ML-r2SCAN+rVV10 with HSE06 band edges gives fcc Pt(111) on cubic SrN2O6(111) (remark: this method failed a lab check) a ΦBn of 1.35 eV.
ML-r2SCAN+rVV10 with HSE06 band edges gives Fd-3m LaNi2(111) on I-42m Cu2CdGeSe4(001) (remark: this method failed a lab check) a ΦBn of 0.28 eV.